Predictions of a model fitted to DFT for materials that may not exist (not calculations):

When YbNb2Ge2 (space group I4/mmm) is calculated with ML-DFT-r2SCAN, the unscreened plasma frequency is 3.29 eV.

We ran ML-DFT-r2SCAN on ThAu<sub>2</sub>Al<sub>2</sub> (space group P4/nmm) and found that its unscreened plasma frequency is 4.48 eV.

We ran ML-DFT-r2SCAN on AlP<sub>3</sub> (space group R-3m) and found that its unscreened plasma frequency is 1.16 eV.

When Ti<sub>2</sub>Al<sub>2</sub>Te<sub>6</sub>BrCl (space group Pm) is calculated with ML-DFT-r2SCAN, the unscreened plasma frequency is 0.73 eV.